Sr3LaCaRuO8 [Amm2]
functional: ML-DFT (r2SCAN)
valence band DOS mass: 8.3 m₀

KRbCrSO$_{3}$ [#64]
functional: ML-DFT (r2SCAN)
valence band DOS mass: 7.8 m₀

TiFeIrAl [F-43m]
functional: ML-DFT (r2SCAN)
valence band DOS mass: 0.89 m₀

NiCoV$_{4}$O$_{12}$ [#1]
functional: ML-r²SCAN+U
valence band DOS mass: 7.8 m₀